## KNbO$_{3}$/K$_{0.5}$Na$_{0.5}$Ta$_{0.75}$Nb$_{0.25}$O$_{3}$ heterostructure, coherently strained to (001)-oriented LSAT
an ML model of a dielectric-dependent hybrid + spin-orbit coupling results
remark: this method failed a lab check
valence band discontinuity ΔE$_{v}$ (positive if higher in the first layer): 0.2 eV

## SrHf$_{0.25}$Ge$_{0.75}$O$_{3}$/BaHf$_{0.75}$Ti$_{0.25}$O$_{3}$ heterostructure, coherently strained to (001)-oriented K$_{0.5}$Na$_{0.5}$Ta$_{0.5}$Nb$_{0.5}$O$_{3}$
an ML model of a dielectric-dependent hybrid + spin-orbit coupling results
remark: this method failed a lab check
valence band discontinuity ΔE$_{v}$ (positive if higher in the first layer): 0.2 eV

## KTa$_{0.5}$Sb$_{0.5}$O$_{3}$/Y$_{0.5}$Bi$_{0.5}$Ga$_{0.75}$Lu$_{0.25}$O$_{3}$ heterostructure, coherently strained to (001)-oriented SrHfO$_{3}$
an ML model of a dielectric-dependent hybrid + spin-orbit coupling results
remark: this method failed a lab check
valence band discontinuity ΔE$_{v}$ (positive if higher in the first layer): -1.0 eV

## CaSn0.25Ti0.75O3/BiAl0.5Sc0.5O3 heterostructure, coherently strained to (001)-oriented La0.5Bi0.5GaO3
an ML model of a dielectric-dependent hybrid + spin-orbit coupling results
remark: this method failed a lab check
valence band discontinuity ΔE$_{v}$ (positive if higher in the first layer): -1.1 eV

## KTaO$_{3}$/SrZr$_{0.75}$Ge$_{0.25}$O$_{3}$ heterostructure, coherently strained to (001)-oriented PbSn$_{0.5}$Ti$_{0.5}$O$_{3}$
an ML model of a dielectric-dependent hybrid + spin-orbit coupling results
remark: this method failed a lab check
valence band discontinuity ΔE$_{v}$ (positive if higher in the first layer): 0.2 eV

## NaTaO$_{3}$/AgSbO$_{3}$ heterostructure, coherently strained to (001)-oriented LSAT
an ML model of a dielectric-dependent hybrid + spin-orbit coupling results
remark: this method failed a lab check
valence band discontinuity ΔE$_{v}$ (positive if higher in the first layer): -1.1 eV

## BaTiO$_{3}$/BaZr$_{0.5}$Ge$_{0.5}$O$_{3}$ heterostructure, coherently strained to (001)-oriented PbZr$_{0.75}$Sn$_{0.25}$O$_{3}$
an ML model of a dielectric-dependent hybrid + spin-orbit coupling results
remark: this method failed a lab check
valence band discontinuity ΔE$_{v}$ (positive if higher in the first layer): 0.6 eV

## BaSnO3/KNbO3 on PbSnO3(001)
an ML model of a dielectric-dependent hybrid + spin-orbit coupling results
remark: this method failed a lab check
valence band discontinuity ΔE$_{v}$ (positive if higher in the first layer): -0.7 eV

## β-AlGaO$_{3}$/β-(Al$_{0.375}$Ga$_{0.625}$)$_{2}$O$_{3}$ heterostructure, coherently strained to (010)-oriented β-Al$_{1.25}$In$_{0.25}$Ga$_{0.5}$O$_{3}$
an ML model of a dielectric-dependent hybrid + spin-orbit coupling results
remark: this method failed a lab check
valence band discontinuity ΔE$_{v}$ (positive if higher in the first layer): 0.0 eV

## β-Al$_{1.25}$In$_{0.5}$Ga$_{0.25}$O$_{3}$/β-Al$_{0.25}$In$_{0.25}$Ga$_{1.5}$O$_{3}$ heterostructure, coherently strained to (001)-oriented β-Al$_{0.25}$Ga$_{1.75}$O$_{3}$
an ML model of a dielectric-dependent hybrid + spin-orbit coupling results
remark: this method failed a lab check
valence band discontinuity ΔE$_{v}$ (positive if higher in the first layer): -0.1 eV

## β-Al$_{0.75}$In$_{0.5}$Ga$_{0.75}$O$_{3}$/β-AlGaO$_{3}$ heterostructure, coherently strained to ($\bar{2}$01)-oriented β-Al$_{1.25}$In$_{0.5}$Ga$_{0.25}$O$_{3}$
an ML model of a dielectric-dependent hybrid + spin-orbit coupling results
remark: this method failed a lab check
valence band discontinuity ΔE$_{v}$ (positive if higher in the first layer): 0.4 eV

## KTaO$_{3}$/PbHfO$_{3}$ heterostructure, coherently strained to (001)-oriented KTaO$_{3}$
an ML model of a dielectric-dependent hybrid + spin-orbit coupling results
remark: this method failed a lab check
valence band discontinuity ΔE$_{v}$ (positive if higher in the first layer): -0.9 eV

## Ba0.5Sr0.5Ti0.5Ge0.5O3/CaSnO3 on SrTiO3(001)
an ML model of a dielectric-dependent hybrid + spin-orbit coupling results
remark: this method failed a lab check
valence band discontinuity ΔE$_{v}$ (positive if higher in the first layer): 0.9 eV

## LaAl$_{0.5}$Sc$_{0.5}$O$_{3}$/KNbO$_{3}$ heterostructure, coherently strained to (001)-oriented BaTi$_{0.5}$Ge$_{0.5}$O$_{3}$
an ML model of a dielectric-dependent hybrid + spin-orbit coupling results
remark: this method failed a lab check
valence band discontinuity ΔE$_{v}$ (positive if higher in the first layer): -0.1 eV

## PbSnO3/PbHf0.75Ti0.25O3 on KTaO3(001)
an ML model of a dielectric-dependent hybrid + spin-orbit coupling results
remark: this method failed a lab check
valence band discontinuity ΔE$_{v}$ (positive if higher in the first layer): -0.4 eV

## BaZrO3/PbHfO3 on PbSnO3(001)
an ML model of a dielectric-dependent hybrid + spin-orbit coupling results
remark: this method failed a lab check
valence band discontinuity ΔE$_{v}$ (positive if higher in the first layer): -1.2 eV

## Sr$_{0.5}$Pb$_{0.5}$Hf$_{0.75}$Sn$_{0.25}$O$_{3}$/KTaO$_{3}$ heterostructure, coherently strained to (001)-oriented SrTiO$_{3}$
an ML model of a dielectric-dependent hybrid + spin-orbit coupling results
remark: this method failed a lab check
valence band discontinuity ΔE$_{v}$ (positive if higher in the first layer): 1.1 eV

## NaTa0.25Sb0.75O3/PbSnO3 on SrTiO3(001)
an ML model of a dielectric-dependent hybrid + spin-orbit coupling results
remark: this method failed a lab check
valence band discontinuity ΔE$_{v}$ (positive if higher in the first layer): -1.3 eV

## β-Al$_{0.75}$In$_{0.5}$Ga$_{0.75}$O$_{3}$/β-(Al$_{0.25}$Ga$_{0.75}$)$_{2}$O$_{3}$ heterostructure, coherently strained to ($\bar{2}$01)-oriented β-Al$_{1.25}$In$_{0.5}$Ga$_{0.25}$O$_{3}$
an ML model of a dielectric-dependent hybrid + spin-orbit coupling results
remark: this method failed a lab check
valence band discontinuity ΔE$_{v}$ (positive if higher in the first layer): 0.3 eV

## PbZr$_{0.75}$Ti$_{0.25}$O$_{3}$/BaZr$_{0.75}$Sn$_{0.25}$O$_{3}$ heterostructure, coherently strained to (001)-oriented KNbO$_{3}$
an ML model of a dielectric-dependent hybrid + spin-orbit coupling results
remark: this method failed a lab check
valence band discontinuity ΔE$_{v}$ (positive if higher in the first layer): 1.3 eV

## KTaO$_{3}$/NaTa$_{0.75}$Nb$_{0.25}$O$_{3}$ heterostructure, coherently strained to (001)-oriented Ba$_{0.5}$Sr$_{0.5}$HfO$_{3}$
an ML model of a dielectric-dependent hybrid + spin-orbit coupling results
remark: this method failed a lab check
valence band discontinuity ΔE$_{v}$ (positive if higher in the first layer): 0.0 eV

## β-Ga$_{2}$O$_{3}$/β-Al$_{1.25}$In$_{0.5}$Ga$_{0.25}$O$_{3}$ heterostructure, coherently strained to (001)-oriented β-Al$_{0.5}$Ga$_{1.5}$O$_{3}$
an ML model of a dielectric-dependent hybrid + spin-orbit coupling results
remark: this method failed a lab check
valence band discontinuity ΔE$_{v}$ (positive if higher in the first layer): 0.0 eV

## KNbO$_{3}$/AgTaO$_{3}$ heterostructure, coherently strained to (001)-oriented LaGaO$_{3}$
an ML model of a dielectric-dependent hybrid + spin-orbit coupling results
remark: this method failed a lab check
valence band discontinuity ΔE$_{v}$ (positive if higher in the first layer): -0.6 eV

## K$_{0.5}$Na$_{0.5}$NbO$_{3}$/SrZr$_{0.5}$Ti$_{0.5}$O$_{3}$ heterostructure, coherently strained to (001)-oriented KTaO$_{3}$
an ML model of a dielectric-dependent hybrid + spin-orbit coupling results
remark: this method failed a lab check
valence band discontinuity ΔE$_{v}$ (positive if higher in the first layer): 0.3 eV

## CaHf$_{0.25}$Sn$_{0.75}$O$_{3}$/CaSnO$_{3}$ heterostructure, coherently strained to (001)-oriented CaHf$_{0.25}$Sn$_{0.75}$O$_{3}$
an ML model of a dielectric-dependent hybrid + spin-orbit coupling results
remark: this method failed a lab check
valence band discontinuity ΔE$_{v}$ (positive if higher in the first layer): 0.1 eV

## β-(Al$_{0.75}$Ga$_{0.25}$)$_{2}$O$_{3}$/β-Al$_{1.25}$In$_{0.25}$Ga$_{0.5}$O$_{3}$ heterostructure, coherently strained to ($\bar{2}$01)-oriented β-Al$_{0.75}$Ga$_{1.25}$O$_{3}$
an ML model of a dielectric-dependent hybrid + spin-orbit coupling results
remark: this method failed a lab check
valence band discontinuity ΔE$_{v}$ (positive if higher in the first layer): -0.3 eV

## β-Al$_{0.5}$In$_{0.5}$GaO$_{3}$/β-(Al$_{0.75}$Ga$_{0.25}$)$_{2}$O$_{3}$ heterostructure, coherently strained to (010)-oriented β-Ga$_{2}$O$_{3}$
an ML model of a dielectric-dependent hybrid + spin-orbit coupling results
remark: this method failed a lab check
valence band discontinuity ΔE$_{v}$ (positive if higher in the first layer): 0.4 eV

## PbTiO$_{3}$/LaAl$_{0.5}$Sc$_{0.5}$O$_{3}$ heterostructure, coherently strained to (001)-oriented SrZr$_{0.25}$Ti$_{0.75}$O$_{3}$
an ML model of a dielectric-dependent hybrid + spin-orbit coupling results
remark: this method failed a lab check
valence band discontinuity ΔE$_{v}$ (positive if higher in the first layer): 1.2 eV

## Sr$_{0.5}$Pb$_{0.5}$Sn$_{0.75}$Ti$_{0.25}$O$_{3}$/LaScO$_{3}$ heterostructure, coherently strained to (001)-oriented SrTiO$_{3}$
an ML model of a dielectric-dependent hybrid + spin-orbit coupling results
remark: this method failed a lab check
valence band discontinuity ΔE$_{v}$ (positive if higher in the first layer): 0.7 eV

## SrZrO$_{3}$/KTa$_{0.75}$Nb$_{0.25}$O$_{3}$ heterostructure, coherently strained to (001)-oriented AgTa$_{0.25}$Nb$_{0.75}$O$_{3}$
an ML model of a dielectric-dependent hybrid + spin-orbit coupling results
remark: this method failed a lab check
valence band discontinuity ΔE$_{v}$ (positive if higher in the first layer): -0.2 eV

## KNbO$_{3}$/CaTiO$_{3}$ heterostructure, coherently strained to (001)-oriented SrSnO$_{3}$
an ML model of a dielectric-dependent hybrid + spin-orbit coupling results
remark: this method failed a lab check
valence band discontinuity ΔE$_{v}$ (positive if higher in the first layer): 0.1 eV

## NaSbO$_{3}$/La$_{0.5}$Y$_{0.5}$LuO$_{3}$ heterostructure, coherently strained to (001)-oriented SrHf$_{0.25}$Ti$_{0.75}$O$_{3}$
an ML model of a dielectric-dependent hybrid + spin-orbit coupling results
remark: this method failed a lab check
valence band discontinuity ΔE$_{v}$ (positive if higher in the first layer): -1.2 eV